Learned estimates of DFT results (not simulated directly):

ML-hybrid DFT (HSE06) run on magnesium selenide (11-24) surface (P6₃/mmc, #194), from the bulk band edges finished: E_vac − E_VBM = 5.72 eV
ML-hybrid DFT (HSE06) run on Tl2NpO6 (Pbcn), (001) surface, from the bulk band edges finished: E_vac − E_VBM = 7.26 eV
ML-hybrid DFT (HSE06) run on Ca2Ta2Ni3Te2O18 (P312), (0001) surface, from the bulk band edges finished: E_vac − E_VBM = 6.46 eV
ML-DFT (r2SCAN) run on ErBiO4 (C2/c), (010) surface, from the bulk band edges (remark: 4f levels left out) finished: E_vac − E_VBM = 7.91 eV
ML-hybrid DFT (HSE06) run on Ba3CZr2N6 (C2/m), (201) surface, from the bulk band edges finished: E_vac − E_VBM = 2.53 eV
ML-hybrid DFT (HSE06) run on K₃As(SO₄)₂ (01-13) surface (P-3m1, #164), from the bulk band edges finished: E_vac − E_VBM = 6.63 eV
ML-hybrid DFT (HSE06) run on Mg₄B₆O₁₃ (110) surface (I-43m, #217), from the bulk band edges finished: E_vac − E_VBM = 8.68 eV
ML-hybrid DFT (HSE06) run on LaBiHf₂O₇ (010) surface (Cc, #9), from the bulk band edges finished: E_vac − E_VBM = 6.72 eV